At the ML-r²SCANh level, Gd2Sn2O7 (Fd-3m) (remark: without LO-TO splitting) shows an ω_max(Γ) of 742 cm-1.